compound	symmetry	system	theory	migration barrier [eV]
nickel tungstate (NiWO4)	No. 13	O diffusion via vacancies, ion charge: -2, path: the easiest	ML-r²SCAN+U on a learned potential's paths	1.37
ordered VGe0.5Si1.5	No. 20	interstitial Si (Si_i) diffusion, path: the easiest	ML-r²SCAN on a learned potential's paths	0.36
PrPd3Be2	C2/m	Pd migration by the vacancy mechanism, path: the easiest	ML-r²SCAN on a learned potential's paths	1.28
La2 O1 S4 Zn2	No. 186	interstitial Zn (Zn_i) diffusion, ion charge: 2, path: the easiest	ML-r²SCAN on a learned potential's paths	0.55